{"formula": "ordered Hf3Si1.75Sn0.25", "sg": "P4mm", "xc": "ML-r2SCAN", "average linear thermal expansion coefficient at 300 K [10⁻⁶/K]": 7.7}
{"formula": "Mg17Zn6Ga12Bi6Rh4(010) surface", "sg": "Cmcm", "xc": "ML-r2SCAN", "surface energy [J/m2]": 0.61}
{"formula": "ScVO2Br2", "sg": "Pmm2", "case": "neutral vacancy on the oxygen sublattice, oxygen chemical potential at its upper limit", "xc": "ML-r2SCAN", "defect formation energy [eV]": 5.71}
{"formula": "bcc W (110)/La2O2Se (0001) stack", "xc": "ML-r2SCAN+rVV10 with HSE06 band edges", "remark": "this method failed a lab check", "n-type barrier height [eV]": 0.96}